Estimated by a model fitted to DFT

cubic Fe(110) covered by fcc Pb(111) by ML-r2SCAN+rVV10 -> work of separation 2.48 J/m²
La(001)/TaN-terminated Ta2N(−12−11) interface by ML-r2SCAN+rVV10 (remark: this method has passed no lab check, and failed one on pairs that react) -> work of separation 2.59 J/m²